Surrogate-model predictions

Task: estimate the estimated r²SCAN+rVV10 result for Fm-3m Tl2PtCl6(110) on Fm-3m LuN(100).
Answer: work of separation 0.7 J/m²

Task: estimate the estimated r²SCAN+rVV10 result for rhombohedral Ni3Se2(10-11) on top of cubic HfRu(100).
Answer: work of separation 3.2 J/m²

Q: What does estimated r²SCAN+rVV10 give for R-3m LiPb(01-12) on Cmc21 Si2N2O(100) (remark: this method failed a lab check: work of separation)?
A: The work of separation is 2.2 J/m².

Q: What does estimated r²SCAN+rVV10 give for rhombohedral PtTe(0001) on top of rhombohedral Pt3Te4(0001)?
A: The work of separation is 0.7 J/m².

Q: What does estimated r²SCAN+rVV10 give for CuPd(110) on ZnTiO3(10−14) (ilmenite structure) (remark: this method failed a lab check: a work of adhesion's change between two substrates)?
A: The work of separation is 1.2 J/m².

Task: estimate the estimated r²SCAN+rVV10 result for rock-salt TbTe(100) on top of fcc Au(111).
Answer: work of separation 1.7 J/m²

Task: estimate the estimated r²SCAN+rVV10 result for hexagonal Cr2AlC(0001) on top of rhombohedral RbLuSe2(10-14) (remark: this method failed a lab check: work of separation).
Answer: work of separation 1.3 J/m²

Task: estimate the estimated r²SCAN+rVV10 result for tetragonal Sr4As2O(101) on top of trigonal CaCd2Sb2(10-11).
Answer: work of separation 1.2 J/m²

Q: What does estimated r²SCAN+rVV10 give for Chevrel-phase Mo3Te4(01-12) on top of cubic NiAl(110)?
A: The work of separation is 0.9 J/m².

Q: What does estimated r²SCAN+rVV10 give for Pm-3m PdCu3(100) on Fd-3m LiZn(111)?
A: The work of separation is 2.5 J/m².

Task: estimate the estimated r²SCAN+rVV10 result for Ni(001) on C(110) (diamond structure) (remark: this method failed its lab check).
Answer: work of separation 4.7 J/m²

Task: estimate the estimated r²SCAN+rVV10 result for cubic Sc3InN(100) on top of cubic ScAuSn(100) (remark: this method failed a lab check: work of separation).
Answer: work of separation 2.4 J/m²